# Neural-network predictions for known or invented materials (not simulated directly)

Within ML-r2SCAN+U and HSE06, Mo12Mg11O48 (P-1) is found to have a static dielectric constant κ of 7.3.
Eu2CaK5I11 (P-1) was studied in ML-r2SCAN and r2SCAN+rVV10, where its static dielectric constant κ equals 6.34.